Machine-learning estimates, not calculations

ML-estimated r2SCAN+rVV10 gives C2/m CuAl (11-2) on top of Fm-3m CsH (110) (remark: this method failed a lab check: work of separation) a work of separation of 1.1 J/m².